Learned estimates of DFT results for materials that may not exist (not first-principles results).

Li₉Ca₃P₄O₁₆F₃ (space group P6₃) | ML-HSE06 | estimated energy gap 7.54 eV